# Machine-learning estimates for possibly hypothetical materials (not simulated directly)

Compound	Symmetry	System	Method	Remark	Formation energy with Fermi level in mid gap [eV]
C24H8	Cmc21	Ge_C, Δμ at the growth limit of lowest defect ΔHf	ML-r²SCAN with HSE06 band edges	further charges may be stable	2.3